Estimates from a network trained on simulations for real and hypothetical materials

At the ML-HSE06+D3 level, cesium lead thorium sulfide (Cs2PbThS4) (C2/c, No. 15) shows an estimated lowest direct bandgap of 3.0 eV.
According to ML-DFT-HSE06, ordered ZrSe2.5S0.5 (Pm, No. 6) has an estimated lowest direct bandgap of 1.2 eV.